Properties predicted by machine learning for materials that may not exist

ML-r²SCAN predicts that LiBa4CoO4(CO3)2 [I-42m, no. 121] has a static k value of 16.7. ML-HSEsol gives K2AgNbSn4 [Fddd, no. 70] a static k value of 17.1. ML-r2SCAN+U and HSE06 gives CaMnBr4 [P2_1/c, no. 14] a static k value of 7.3. ML-r2SCAN, with HSE06's ε∞ predicts that NaO2 [Pnnm, no. 58] has a static k value of 4.41.